Within ML-r²SCAN+rVV10 with HSE06 band edges, an orthorhombic NiGe(001) contact to tetragonal ZnGeP2(110), fit 2 (remark: this method failed a lab check) is found to have an E_c − E_F at the interface of 1.20 eV.
rhombohedral K4CdP2 [R-3m] was studied in ML-r²SCAN and r²SCAN+rVV10, where its ε_∞ equals 4.43.
Neutral V_Sc in triclinic Pt2ScInTe5 [P-1] (in the scandium-rich limit) was studied in ML-r²SCAN+rVV10, where its E_form equals 4.79 eV.
amorphous Ag48Sb21Se31 was studied in ML-r²SCAN with HSE06's shift (remark: a learned potential made the glass; this method failed a lab check), where its predicted Tauc band gap equals 0.86 eV.